Estimated by a model fitted to DFT

When the (C_Zr–Ti_Zr) defect complex in monoclinic zirconium dioxide is calculated with ML-estimated HSE06 (remark: shallow levels aren't counted), the transition level above valence band (+3/+2) is 0.39 eV.
We ran ML-HSE06 on the (Cr_i–Ni_i) defect complex in monoclinic hafnia (P2_1/c) (remark: shallow levels aren't counted) and found that its transition level above valence band (+3/+2) is 2.43 eV.
We ran estimated HSE06 on Be on Si's site next to interstitial Li in 4H-SiC (P63mc) and found that its binding energy (positive if they attract) (Be_Si(-2) + Li_i(+1) → Be_Si–Li_i(-1)) is 2.1 eV.
When Zn on Al's site next to interstitial Na in wurtzite AlN (P63mc) is calculated with estimated HSE06, the binding energy (positive if they attract) (Zn_Al(-1) + Na_i(+1) → Zn_Al–Na_i(0)) is 0.87 eV.
When I migration by the vacancy mechanism in Al2O3 (R-3c) (corundum, on O's site, paired with a vacancy of O, charge +3) is calculated with ML-predicted HSE06, the migration barrier is 3.48 eV.
When Nb migration by the vacancy mechanism in Y2O3 (Ia-3) (bixbyite, on Y's site, paired with a vacancy of Y, charge -1) is calculated with ML-predicted HSE06, the migration barrier is 3.27 eV.
When the (As_Ga–F_i) defect complex in InGaZnO4 (IGZO) (P2/m) (chemically ordered alloy) is calculated with ML-HSE06, the binding energy (positive if they attract) (between neutral defects) is 2.42 eV.
We ran surrogate HSE06 on the (La_Ga–P_Ga) defect complex in GaAs (gallium arsenide) and found that its binding energy (positive if they attract) (La_Ga(0) + P_Ga(0) → La_Ga–P_Ga(0)) is 0.39 eV.
We ran ML-estimated HSE06 on the (Ga_Hf–Te_O) defect complex in ordered Hf0.5Zr0.5O2 (Pc) (chemically ordered alloy) and found that its binding energy (positive if they attract) (between neutral defects) is 2.42 eV.
When As on Si's site next to Mg on Si's site in zinc-blende SiGe (F-43m) (an ordered alloy) is calculated with surrogate HSE06 (remark: shallow levels aren't counted), the transition level below conduction band (0/-1) is 1 eV.
We ran ML-predicted HSE06 on the (C_Te–V_Te) defect complex in ZnTe (zinc telluride) and found that its binding energy (positive if they attract) (C_Te(-2) + v_Te(+2) → C_Te–v_Te(0)) is 1.24 eV.
We ran ML-estimated r²SCAN on diffusion of interstitial titanium in ZnO (zinc oxide) (charge state +4) and found that its migration barrier is 1.4 eV.
We ran surrogate HSE06 on the (Bi_Ge–Cl_i) defect complex in Ge (germanium) (remark: shallow levels aren't counted) and found that its transition level above valence band (+1/0) is 0.4 eV.
We ran estimated HSE06 on Cd on Ge's site next to Si on Ge's site in alpha-quartz GeO2 (P3121) and found that its binding energy (positive if they attract) (Cd_Ge(-1) + Si_Ge(0) → Cd_Ge–Si_Ge(-1)) is 0.38 eV.
We ran surrogate HSE06 on the (K_i–N_i) defect complex in diamond (carbon) and found that its binding energy (positive if they attract) (K_i(+1) + N_i(+1) → K_i–N_i(+2)) is -0.21 eV.
When the (Ru_Si–Zn_Si) defect complex in Si (silicon) is calculated with estimated HSE06, the binding energy (positive if they attract) (between neutral defects) is 2.76 eV.
We ran ML-estimated r²SCAN on diffusion of interstitial chromium in Ga2O3 (gallium(III) oxide) (C2/m) (β-phase, charge state +4) and found that its migration barrier is 1.19 eV.
We ran surrogate r²SCAN on diffusion of interstitial tantalum in In2O3 (indium(III) oxide) (Ia-3) (bixbyite, charge state +2) and found that its migration barrier is 1.65 eV.
When As migration by the interstitial mechanism in Sc2O3 (Ia-3) (bixbyite, charge +5) is calculated with ML-predicted r²SCAN, the migration barrier is 2.22 eV.
When the (B_N–P_B) defect complex in h-boron nitride (P6_3/mmc) is calculated with ML-HSE06, the binding energy (positive if they attract) (B_N(0) + P_B(0) → B_N–P_B(0)) is 4.17 eV.
We ran estimated HSE06 on the (Ca_In–Cu_i) defect complex in CuAu-I ordered In0.5Ga0.5As (chemically ordered alloy) and found that its binding energy (positive if they attract) (between neutral defects) is 1.09 eV.
When I migration by the vacancy mechanism in YF3 (Pnma) (orthorhombic, on F's site, paired with a vacancy of F, charge +1) is calculated with surrogate HSE06, the migration barrier is 1.7 eV.
When diffusion of interstitial tantalum in Y3Al5O12 (YAG) (Ia-3d) (garnet, charge state +5) is calculated with estimated r²SCAN, the migration barrier is 1.81 eV.
We ran surrogate HSE06 on the (C_O–Te_O) defect complex in α-quartz silica (P3_221) (remark: shallow levels aren't counted) and found that its transition level above valence band (+3/+2) is 0.18 eV.
When the (P_Se–Si_Se) defect complex in ZnSe (zinc selenide) is calculated with estimated HSE06 (remark: shallow levels aren't counted), the transition level above valence band (-1/-2) is 1.68 eV.
When the (C_Si–Mg_Si) defect complex in β-silicon nitride is calculated with ML-estimated HSE06, the binding energy (positive if they attract) (C_Si(0) + Mg_Si(-1) → C_Si–Mg_Si(-1)) is 1.2 eV.
When the (Na_Mg–S_O) defect complex in MgO (magnesium oxide) is calculated with ML-HSE06, the binding energy (positive if they attract) (Fermi level at the conduction band's bottom) is 0.05 eV.
We ran ML-estimated HSE06 on the (Mo_Be–Co_i) defect complex in wurtzite beryllium oxide and found that its binding energy (positive if they attract) (Mo_Be(-2) + Co_i(-1) → Mo_Be–Co_i(-3)) is 1.56 eV.
We ran ML-predicted HSE06 on the (Nb_Ti–S_O) defect complex in anatase (titanium dioxide) and found that its binding energy (positive if they attract) (Nb_Ti(+1) + S_O(+4) → Nb_Ti–S_O(+5)) is -0.42 eV.
When the (Al_Si–Zr_Hf) defect complex in hafnon (hafnium silicate) is calculated with surrogate HSE06, the binding energy (positive if they attract) (Al_Si(+1) + Zr_Hf(0) → Al_Si–Zr_Hf(+1)) is 0.07 eV.
When the (Nb_Mo–Sr_Mo) defect complex in 2H-molybdenum disulphide (P6_3/mmc) is calculated with ML-HSE06 (remark: shallow levels aren't counted), the transition level above valence band (-2/-3) is 1.23 eV.
We ran ML-HSE06 on the (Be_Sn–N_O) defect complex in rutile tin dioxide (remark: shallow levels aren't counted) and found that its transition level above valence band (+1/0) is 1.97 eV.